Estimated by a model fitted to DFT

* 4H-SiC, B-F pair (B_Si–F_C): ML-predicted DFT-HSE06 Eb (positive = bound) for B_Si′ + F_C• ⇌ (B_Si–F_C)× 1.64 eV
* zinc-blende SiGe (F-43m), As on Si's site next to interstitial Ge, an ordered alloy: estimated DFT-HSE06 Eb (positive = bound) for neutral defects 0.3 eV